| compound | space group | system | functional | remark | result |
|---|---|---|---|---|---|
| Y$_{3}$BiO$_{3}$ | C2/m | C dopant on an O site, under the most favorable growth conditions for the defect | ML-r²SCAN with HSE06 band edges | further charges may be stable | formation energy with Fermi level in mid gap 1.31 eV |
| Ba$_{6}$Cu$_{3}$N$_{5}$ | Pm | - | ML-DFT (r2SCAN) | - | energy of formation -0.50 eV per atom |